Estimated by a model fitted to DFT

- Fm-3m Co2MnGe(111) on P63/mmc NiSb(10-10): ML-estimated r2SCAN+rVV10 work per unit area to separate the interface into two free surfaces 2.89 J/m²
- film of rhombohedral TlBiS2 (0001) on trigonal Pd3P2S8 (0001): ML-estimated r2SCAN+rVV10 work per unit area to separate the interface into two free surfaces 0.27 J/m²
- film of cubic LaPb3 (111) on rhombohedral Bi2Se3 (0001): ML-estimated r2SCAN+rVV10 (remark: this method failed a lab check: work of separation) work per unit area to separate the interface into two free surfaces 0.57 J/m²
- I-42d CuInS2(101) on Fm-3m KI(110): ML-estimated r2SCAN+rVV10 work per unit area to separate the interface into two free surfaces 0.46 J/m²
- film of Al (111) on antifluorite-type Li2O (110): ML-estimated r2SCAN+rVV10 (remark: this method failed a lab check: a work of adhesion's change between two substrates) reversible work per unit area to separate the interface into two free surfaces 1.38 J/m²
- film of inverse perovskite Ti3InN (111) on MAX-phase V2GaC (0001): ML-estimated r2SCAN+rVV10 work per unit area to separate the interface into two free surfaces 5.13 J/m²
- film of orthorhombic ZrSi (111) on orthorhombic MoO3 (100): ML-estimated r2SCAN+rVV10 (remark: this method failed a lab check: work of separation) work per unit area to separate the interface into two free surfaces 2.12 J/m²
- film of orthorhombic Y3Ge5 (010) on cubic CoSi2 (110): ML-estimated r2SCAN+rVV10 work per unit area to separate the interface into two free surfaces 2.18 J/m²